Estimates, from a fitted model

Columns: ML-estimated Debye temperature [kelvins]; ML-estimated melting point [K]; ML-estimated polycrystalline shear modulus [gigapascals]; ML-estimated bulk modulus [gigapascals]; ML-estimated volume per atom [Å³]
LaGa3Cu0.9Pd0.1, 324 1255 44.6 84 19.12
Cr2AlN, 606 1820 103 155 11.20
V2Au, 315 1714 68 185 14.74
HgH6P3O3, 218 438 7.6 13.4 13.04
CaFe4Rh12, 382 1678 89 208 14.35
V0.09Nb0.91, 266 2350 36.2 169 17.75
Zr4Ru2O, 262 1862 57 183 16.90
Ni0.5Ta0.5S2 (P63/mmc), 259 1377 29.9 46.0 18.00
LaNdSSeO, 269 1890 38.5 79 22.7
FeLaAu, 166 1279 23.2 74 21.6
CeFeAl2, 297 1323 39.4 87 18.32
La2NaNi3O6, 419 1827 61 123 12.37
LaGaF6, 346 1159 31.9 65 13.23
LiBi2, 125 685 11.8 37.8 26.6
HoBe2, 399 1620 53 83 15.37
Eu4PdCo (No. 216), 145 867 12.8 30.5 30.6
YTi4Al, 382 1563 42.8 91 19.21
Au0.7Nb0.3 (No. 225), 245 1610 65 185 16.77
Fe0.297Mg0.033NbSe2, 265 1528 44.0 76 20.0
MnAlPd2 (No. 225), 273 1604 41.3 140 14.64
NdOBiSe2, 198 1419 28.7 64 23.9
Al13Zn, 441 835 33.9 75 16.93
BeNi2P2 (I4/mmm), 437 1354 61 157 11.54
KEu2Tl0.8Ag0.2Se4, 175 1301 18.5 40.9 28.5
Nb3BiS6 (No. 182), 285 1624 42.3 70 20.8
NaHo3Fe3Pb3, 195 1294 29.6 64 22.3
Ba0.92Ni4Sn5.53Sb6.47, 269 1078 45.6 86 23.2
Ge2HoRh2, 313 1884 63 140 17.15
ReBi3, 142 954 25.0 60 27.2
YGa4Co, 377 1228 60 100 16.87
RbV2Te3 (No. 63), 168 1333 15.9 27.1 28.9
ErAu4Al8, 314 1361 51 119 17.41